Learned estimates of DFT results for possibly hypothetical materials:

| Crystal | Space group | Method | Remark | Result |
|---|---|---|---|---|
| Rh5Au | #189 | ML-r²SCAN | - | bulk modulus 248 GPa |
| MgBeSi2N4 (102) surface | #121 | ML-r²SCAN | - | surface energy 2.32 J/m2 |
| a-Se-Sb-As (19 at.% Sb and 16 at.% As, balance Se) | - | ML-r2SCAN with HSE06's shift | a learned potential made the glass; this method failed a lab check | estimated Tauc gap 1.31 eV |
| Pm-3m TmMg(110) on P2/c YTaO4(010) | - | ML-r2SCAN+rVV10 with HSE06 band edges | this method failed a lab check; 4f levels left out | electron barrier 0.72 eV |